These calculated values have been blurred a little, so none is exact.

If you need the migration energy (E$_{m}$) for three-dimensional transport for As migration by the interstitial mechanism in In2O3 (Ia-3, bixbyite, charge +5) (remark: r2SCAN's barrier changed by -0.31 eV from the smaller supercell to the larger, so it may not be converged in the cell's size; In r2SCAN a form with the displaced host atom further from the guest, or the host further rearranged, lies up to 0.2 eV below the lowest compact form), approximate r2SCAN gives 1.3 eV.
With exchange and correlation described by approximate r2SCAN+rVV10, the work of separation for a Pb(111) coating on HfSi$_{2}$(101) is about 1.47 J/m^2.
If approximate HSE06 is used for the hydrogen-oxygen pair (H$_{\mathrm{i}}$–O$_{\mathrm{i}}$) in 4H-SiC, the resulting association energy (neutral pair from neutral constituents, positive means attraction) is about 1.11 eV.
Based on approximate r2SCAN, the conduction band offset ΔE$_{c}$ (positive if lower in Si) for the interface of GaP grown on (001) silicon is estimated at about 0.4 eV.
This section concerns the amorphous ZrO$_{2}$/crystalline TiW interface (remark: a learned potential made the glass; doubtful), whose E$_{F}$ − E$_{v}$ at the interface in approximate r2SCAN with HSE06 band edges is about 4.53 eV.
For a vacant zirconium site (Va$_{\mathrm{Zr}}$) in zircon-type ZrSiO$_{4}$ (remark: v_Zr(-4) may not be converged), we find the approximate r2SCAN transition level (-2/-4) above E$_{v}$ to be 0.85 eV.
For the Si$_{0.5}$Ge$_{0.5}$/Ge(001) heterojunction with an interfacial Ge or Si atom replaced by Tl (incorporated dose: 1.55x10^14 at/cm2) (remark: the alloy is an ordered stand-in), we find the approximate r2SCAN E$_{rel}$ (Ge site, Si$_{0.5}$Ge$_{0.5}$ interior, main interface site = 0) to be 0.26 eV.
